Estimates, from a fitted model

Columns: ML-estimated unit-cell parameter a [Angstrom]; ML-estimated bulk modulus K [GPa]
rhombohedral TiMn₀.₆₅Zn₀.₃₅O₃ (R3̄): 5.274, 177
cubic Sn₃V₂Nd₃O₁₂ (Ia3̄d): 12.80, 129
rhombohedral Fe₃MoAsH₆PbO₁₄ (R3m): 7.59, 77
tetragonal NbI₃O (P4₂/mnm): 9.59, 17.6
hexagonal CoCa₃Sb₂O₉ (P6₃/mmc): 5.837, 142
hexagonal InFeTb₃S₇ (P6₃): 9.99, 67
cubic BiCu₀.₉Mn₆.₁O₁₂ (Im3̄): 8.54, 170
tetragonal CaSm₂O₄ (I4/mmm): 5.040, 115